Estimates, from a fitted model

For each compound: ML-estimated mean atomic volume [Å³]; ML-estimated enthalpy of formation ΔH_f [eV/atom]; ML-estimated total thermal conductivity [W/m·K]
K2TeSO6 is 16.38 -1.8 1.1
SrGdCuO3Cl is 15.09 -2.7 3.5
As4O14Rb2Sr3 is 16.28 -2.3 1.5
In3Cu5 is 15.84 -0.02 90
TeH6C2SI4 is 21.8 -0.04 1.2
H2MoO5Zn is 11.64 -1.6 1.9
Ca3.6Dy0.4Bi3 is 31.7 -1.0 0.8
Sr3Pd4Sn13 is 24.6 -0.54 16
GeSr2Te4 (Ama2, no. 40) is 34.7 -1.1 0.76
H12N3O15Tm is 9.62 -0.9 1.2
AlEuS3 is 21.2 -1.8 1.8
Ba2Er4NiS5Te4 is 26.7 -1.9 0.78
RbNdCdSe3 is 30.6 -1.5 1.0
Zr6Ga0.6Ge0.4C4 is 15.03 -1.0 17
CaGe2Ir2 is 17.76 -0.67 29
Cu6Hg3In4S12 is 21.3 -0.47 1.9
BaO11Ti6 is 11.42 -3.3 2.0
B5Ru3Tb2 is 12.35 -0.63 17
Sr5Gd2ZrAl2O13 is 14.23 -3.5 1.6
TiH8C4S4O6 is 12.58 -0.77 1.9
BHLi2O3 is 8.86 -2.3 2.7
Cu2O13Sc2Si4 (P2_1/m, no. 11) is 11.52 -2.9 4.4
As0.8P0.2S6O20 is 13.71 -1.3 2.2
As6In2Na3O27Y5 is 13.34 -2.5 2.2